None of the values below was calculated or measured; each is a machine-learned estimate of what the named method would yield. Some random noise has been added.

For a system consisting of the Ta<sub>i</sub>–Bi<sub>Si</sub> center in silicon-I, the estimated hybrid DFT (HSE06) binding energy E<sub>b</sub> (neutral defects, positive if bound) is about 0.3 eV.
The estimated DFT (r2SCAN) work of separation (relaxed separated slabs minus the joined interface, per unit area, with the impurity on its preferred side) for Cu (111) on rock salt-structured HfN (001) with B at an areal density of 7.8 nm^-2 between them (remark: not checked against measurements) is 2.8 J/m2.
Here the stepwise interstitial binding energy for interstitial C held at a vacant site bordered by one Te in substitutional positions in Si (remark: all defects neutral) is given by estimated hybrid DFT (HSE06) as about 4.3 eV.
At the estimated DFT (r2SCAN) level, the energy of segregation (dopant at the optimal interface site minus dopant in the semiconductor) for Sb on a host lattice site at the interface of Ag (fcc) on Ge (001) (remark: an idealized interface) is about -1.0 eV.
The interfacial segregation energy for an interface between Ti and SiGe (001) containing Zn at an interstitial site (remark: an idealized interface), according to estimated DFT (r2SCAN), is about -2.0 eV.
Method: estimated DFT (r2SCAN); property: segregation energy (dopant energy at the best interface site minus that inside the semiconductor); structure: Be on Si (110) with the vanadium interstitial at the interface (remark: an idealized interface); value: -1.7 eV.
The relaxed work of separation (impurity left on the energetically preferred surface) that estimated r2SCAN+rVV10 assigns to the Cu₃Au (111)/rhombohedral trifluoride-structured AlF₃ (101̄0) boundary decorated with 5.0 atoms/nm² of F (remark: this method failed a lab check: a work of adhesion's change between two substrates) is 0.5 J/m2.
Estimated DFT (r2SCAN) | the Ga-on-Ge substitution sitting between the Gd₅Si₃ film and the Ge (111) surface (remark: an idealized interface) | segregation energy | about -0.50 eV
For reference, the estimated hybrid DFT (HSE06) binding energy Eb for neutral defects (isolated defects minus complex) for a complex of a gold dopant on a silicon site and a silver dopant on a silicon site (AuSi–AgSi) in 4H-silicon carbide is about 0.77 eV.
System: the Sr (001)/orthorhombic perovskite-structured LaScO₃ (100) junction incorporating an amount of O equivalent to 1.50 ML (remark: this method failed a lab check: a work of adhesion's change between two substrates); functional: estimated r2SCAN+rVV10; work of separation (relaxed separated slabs minus the joined interface, per unit area, with the impurity on its preferred side): 0.71 J/m2.
Turning to Sc substituting for Ga adjacent to the Co interstitial in CuAu-I ordered InGaAs2 (P-4m2, compositionally ordered alloy), the estimated hybrid DFT (HSE06) E_bind for neutral pair from neutral constituents (isolated defects minus complex) amounts to 0.7 eV.
For reference, the estimated r2SCAN+rVV10 interfacial work of separation for an overlayer of Ta (110) on Al-terminated 211 MAX-structured Ti₂AlN (0001) with 0.80 ML of C at the buried interface (remark: this method has passed no lab check, and failed one on pairs that react) is 3.35 J/m2.
The estimated hybrid DFT (HSE06) result for the E_bind for neutral pair from neutral constituents (positive = bound) of the H_i–Li_i complex in zinc-blende BN is about 1.8 eV.
We report the estimated hybrid DFT (HSE06) binding energy (positive if they attract) (between neutral defects) for the C_i-Sb_Ce associate in ceria (CeO2) as about 3.6 eV.
[estimated r2SCAN+rVV10] The interfacial work of separation for Hf-terminated orthorhombic perovskite-structured SrHfO₃ (101) covered first with F at an areal density of 5.3 nm^-2 and then with TiAl (101) (remark: this method failed a lab check: a work of adhesion's change between two substrates) is about 0.7 J/m2.
Evaluating the relaxed work of separation (impurity left on the energetically preferred surface) for the Mo (110)/rock salt-structured TiN (110) boundary decorated with 7.3e14 atoms/cm² of Al (remark: not checked against measurements) with estimated DFT (r2SCAN) gives 3.15 J/m2.
